Estimates, from a fitted model

Columns: ML-estimated maximum zone-centre phonon frequency [cm⁻¹]; ML-estimated room-temperature thermal conductivity [W/(m K)]; ML-estimated formation enthalpy [eV atom⁻¹]
Yb6TeO12 701 3.30 -3.29
Be2HgCl6 666 1.05 -1.37
Cs2AgIn0.98Ce0.02F6 486 0.96 -2.61
Sn6Br4O2 423 0.84 -0.92
NaPmPd4 258 27.7 -0.59
FeLiHVO5 1699 3.20 -1.99
B4S3Sb4 801 14.7 -0.20
Hg2Ru2N2O 837 6.1 0.01